# Machine-learning estimates for possibly hypothetical materials

ML-r²SCAN+rVV10 run on AlB2-type YSi2(11-20) on cubic Ge(110) (remark: this method failed a lab check) finished: W_sep = 1.44 J m⁻²
ML-r²SCAN+rVV10 run on amorphous In43Ge24Se33 (remark: a learned potential made the glass) finished: dens. = 5.83 g/cm^3
ML-r2SCAN run on Ag9Mg3Sr (C2/m, No. 12) finished: bare plasma frequency ω_pl = 5.65 eV
ML-HSE06 + SOC run on Ge1−xSnx (x = 0.125)/AlAs heterojunction, strained to Al0.25Ga0.75P (110) (remark: this method failed a lab check) finished: valence-band edge of Ge0.875Sn0.125 above that of AlAs = 1.55 eV
ML-r2SCAN run on (0001)-oriented Ni2V5 surface (R-3m, No. 166) finished: surface energy σ = 2.57 J m⁻²
ML-PBEsol run on ordered Hf0.625Ti0.375N (R-3m, No. 166) finished: electron-phonon resistivity at 300 K = 18.6 μΩ-cm
ML-r²SCAN with HSE06 band edges run on GaBaGeH (P3m1, No. 156), Sn-on-Ga substitution (SnGa) (remark: further charges may be stable) finished: acceptor ionization energy (−/0) = 0.97 eV
ML-r²SCAN+rVV10 run on Ra2SrPoO6 (R-3) finished: predicted band gap = 2.29 eV
ML-r2SCAN run on (001)-oriented PtRhSrGe2 surface (P4/nmm, No. 129) finished: surface energy σ = 1.12 J m⁻²
ML-r2SCAN run on La2BaTe4 (I-42d, No. 122) finished: average lattice thermal conductivity κ_L at room temperature without isotope scattering (Boltzmann transport equation, r2SCAN) = 1.03 W m-1 K-1
ML-r2SCAN run on amorphous SiO2/HfO2 stack with an oxide layer whose cations are 75% beryllium and 25% titanium (remark: a learned potential made the glass; this method failed a lab check; the HfO2 is largely crystalline) finished: threshold-voltage change (ΔV_TH) = 0.117 V
ML-r2SCAN run on (130)-oriented KB3CN2 surface (Cmcm, No. 63) finished: surface energy σ = 0.96 J m⁻²
ML-r2SCAN run on amorphous Bi38Ti38Ga16Ta8 oxide (remark: a learned potential made the glass) finished: ε(0) = 25.6
ML-r2SCAN run on Pd8IrCu7 (Cmmm, No. 65) finished: E_form = -0.04 eV atom⁻¹
ML-HSE06 run on Al7DyO12 (P-1, No. 2) (remark: 4f levels left out) finished: predicted band gap = 6.63 eV
ML-r²SCAN+rVV10 with HSE06 band edges run on 1L-GaSe/Sn(101) (remark: this method failed a lab check) finished: electron Schottky barrier = 0.83 eV
ML-r2SCAN run on amorphous SiO2/HfO2 stack with an oxide layer whose cations are 75% titanium and 25% vanadium (remark: a learned potential made the glass; this method failed a lab check; the HfO2 is largely crystalline) finished: threshold-voltage change (ΔV_TH) = -0.172 V
ML-r2SCAN run on (110)-oriented VLi3O4 surface (I-42m, No. 121) finished: surface energy σ = 0.75 J m⁻²
ML-r²SCAN+rVV10 with HSE06 band edges run on interface between Sr(111) and BN(0001) (layered boron nitride type) finished: electron Schottky barrier = 1.25 eV
ML-r²SCAN+U run on güggenite (MgCu2O3) finished: E_form = -1.50 eV atom⁻¹
ML-r²SCAN+rVV10 run on La3SnO (Imm2), (110) surface finished: surface energy σ = 0.93 J m⁻²
ML-GW (G₀W₀@r²SCAN) run on Ta3GePd2O9F3 (P-1, No. 2) finished: predicted band gap = 2.12 eV
ML-r2SCAN run on AlCaSrGe3 (Cmc21, No. 36) finished: B_0 = 50.5 GPa
ML-r2SCAN run on Hf2ScN (Immm, No. 71) finished: E_form = -1.02 eV atom⁻¹
ML-HSE06 run on amorphous Ge6Si5Ga3Se86 (remark: a learned potential made the glass) finished: predicted electronic band gap ignoring tail states = 2.24 eV
ML-r2SCAN run on Sc3Mg2Pd (P4/mmm) finished: bare plasma frequency ω_pl = 3.58 eV
ML-DD-RSH-CAM run on ordered Cd0.5Mg0.5Te (I-42d, No. 122), antisite Te on the Cd sublattice (TeCd) (remark: further charges may be stable) finished: acceptor ionization energy (−/0) = 2.00 eV
ML-r²SCAN+rVV10 with HSE06 band edges run on 1L-PtTe2/PdTe2 (remark: this method failed a lab check) finished: electron Schottky barrier = 0.67 eV
ML-RPBE run on (001)-oriented FeZrMg2C4 surface (Immm, No. 71) finished: O adsorption energy (RPBE) = -0.64 eV
ML-r²SCAN with HSE06 band edges run on AlN(0001) contacted by NbZn3 (remark: this method failed a lab check) finished: electron Schottky barrier = 2.60 eV
ML-r2SCAN run on (131)-oriented NiFe5 surface (Cmmm, No. 65) finished: work function = 4.83 eV
ML-r2SCAN run on Nb2Ge3PdSe4S4 (R-3m) finished: electron-phonon resistivity at 300 K = 96 μΩ-cm